Estimated by a model fitted to DFT

Compound, Theory, Remark, Result
Mo-terminated Mo2B(001) covered by Pt(111), ML-r2SCAN+rVV10, "this method has passed no lab check, and failed one on pairs that react", work of interfacial separation per unit area 5.8 J/m2
I41/amd YSi2(101) on P21/m HfTe3(001), ML-r2SCAN+rVV10, -, interface separation energy 1 J/m2
NbAs2(20-1) with a TiAl3(101) overlayer, ML-r2SCAN+rVV10, -, interface separation energy 2.8 J/m2
RbHoS2(0001) with a Ti2InN(0001) overlayer, ML-r2SCAN+rVV10, this method failed a lab check: work of separation, interface separation energy 0.4 J/m2
ZnGa2O4(110) with a ScPt(110) overlayer, ML-r2SCAN+rVV10, this method failed a lab check: work of separation, interface separation energy 3 J/m2
NbAu2(11-20) with a Nb2AlC(0001) overlayer, ML-r2SCAN+rVV10, -, interface separation energy 4.6 J/m2
R-3m BaGeF6(11-20) on F-43m BP(110), ML-r2SCAN+rVV10, -, interface separation energy 0.2 J/m2
TbZn(100) with a TmIn3(110) overlayer, ML-r2SCAN+rVV10, -, interface separation energy 2.4 J/m2
Nb4AlC3(0001) with a Pb(100) overlayer, ML-r2SCAN+rVV10, -, interface separation energy 2.4 J/m2
Pmmn TaNi3(001) on P63/mmc Zr(10-10), ML-r2SCAN+rVV10, -, interface separation energy 4.5 J/m2
Cmcm LaRh(010) on Pm-3m MgAg(111), ML-r2SCAN+rVV10, -, interface separation energy 1.7 J/m2
AlN(0001)A with a Cs2O(0001) overlayer, ML-r2SCAN+rVV10, -, interface separation energy 0.6 J/m2